1. CaAg(010)/SiC2N4(100) interface: ML-r²SCAN+rVV10 with HSE06 band edges (remark: this method failed a lab check) Schottky barrier height for electrons 2.01 eV
2. Ir(111)/PbBrF(001) interface: ML-r²SCAN+rVV10 with HSE06 band edges (remark: this method failed a lab check) Schottky barrier height for electrons 0.74 eV
3. AuSn(10-11)/LaBr3(10-10) interface: ML-r²SCAN+rVV10 with HSE06 band edges (remark: this method failed a lab check) Schottky barrier height for electrons 1.43 eV
4. P4/mmm NbRu(111) on I4/mmm Bi2O2Se(103): ML-r²SCAN+rVV10 with HSE06 band edges (remark: this method failed a lab check) Schottky barrier height for electrons -0.48 eV
5. Au(100)/Cu3TaTe4(100) interface: ML-r²SCAN+rVV10 with HSE06 band edges (remark: this method failed a lab check) Schottky barrier height for electrons 0.76 eV
6. P42/mnm V8N(100) on Pnma Ca3SiO(001): ML-r²SCAN+rVV10 with HSE06 band edges (remark: this method failed a lab check) Schottky barrier height for electrons 0.58 eV
7. NbAs2(001)/CuGaSe2(110) interface: ML-r²SCAN+rVV10 with HSE06 band edges (remark: this method failed a lab check) Schottky barrier height for electrons 0.58 eV
8. ZrB2(10-11)/InSiTe3(0001) interface: ML-r²SCAN+rVV10 with HSE06 band edges (remark: this method failed a lab check) Schottky barrier height for electrons 0.08 eV
9. TaSb2(001)/Sb2TeSe2(0001) interface: ML-r²SCAN+rVV10 with HSE06 band edges (remark: this method failed a lab check) Schottky barrier height for electrons -0.17 eV
10. Ni2Si(001)/GdVO4(100) interface: ML-r²SCAN+rVV10 with HSE06 band edges (remark: this method failed a lab check; 4f levels left out) Schottky barrier height for electrons 0.45 eV
11. Pt(100)/InP(110) interface: ML-r²SCAN+rVV10 with HSE06 band edges (remark: this method failed a lab check) Schottky barrier height for electrons 0.33 eV
12. MgAu(100)/LaN(100) interface: ML-r²SCAN+rVV10 with HSE06 band edges (remark: this method failed a lab check) Schottky barrier height for electrons -0.34 eV
13. monoclinic MoO2(010)/LiCl(100) interface: ML-r²SCAN+rVV10 with HSE06 band edges (remark: this method failed a lab check) Schottky barrier height for electrons 5.17 eV
14. Ta2N(10-10)/hexagonal BN(0001) interface: ML-r²SCAN+rVV10 with HSE06 band edges (remark: this method failed a lab check) Schottky barrier height for electrons 2.03 eV
15. TiAl3(001)/c-BN(110) interface: ML-r²SCAN+rVV10 with HSE06 band edges (remark: this method failed a lab check) Schottky barrier height for electrons 2.96 eV
16. TaS2(0001)/PrSF(001) interface: ML-r²SCAN+rVV10 with HSE06 band edges (remark: this method failed a lab check; 4f levels left out) Schottky barrier height for electrons 1.05 eV
17. Fm-3m Ag(110) on Fddd RuGa2(001): ML-r²SCAN+rVV10 with HSE06 band edges (remark: this method failed a lab check) Schottky barrier height for electrons 0.87 eV
18. P-6m2 TaN(10-11) on Pnma PbCl2(001): ML-r²SCAN+rVV10 with HSE06 band edges (remark: this method failed a lab check) Schottky barrier height for electrons 0.61 eV
19. V2AlC(0001)/BeSiN2(100) interface: ML-r²SCAN+rVV10 with HSE06 band edges (remark: this method failed a lab check) Schottky barrier height for electrons 3.05 eV
20. Al(111)/BiNbO4(100) interface, coincidence cell 2: ML-r²SCAN+rVV10 with HSE06 band edges (remark: this method failed a lab check) Schottky barrier height for electrons 0.87 eV
21. Ru7B3(0001)/NaTmS2(0001) interface: ML-r²SCAN+rVV10 with HSE06 band edges (remark: this method failed a lab check; 4f levels left out) Schottky barrier height for electrons 0.99 eV
22. MgAu(111)/YSF(10-10) interface: ML-r²SCAN+rVV10 with HSE06 band edges (remark: this method failed a lab check) Schottky barrier height for electrons 0.41 eV
23. P42/mnm TaO2(110) on F-43m GaP(100): ML-r²SCAN+rVV10 with HSE06 band edges (remark: this method failed a lab check) Schottky barrier height for electrons 1.23 eV
24. MgPd(111)/Lu2Si2O7(110) interface: ML-r²SCAN+rVV10 with HSE06 band edges (remark: this method failed a lab check) Schottky barrier height for electrons 1.85 eV